Calculated results with some random noise added

Compound, Space group, System, Functional, Binding energy (positive if they attract) (N_O(+3) + Sr_Hf(-1) → N_O–Sr_Hf(+2)) [eV]
HfO2, Pca21, nitrogen atom occupying an oxygen site paired with strontium in place of one hafnium atom, approximate HSE06, 2.21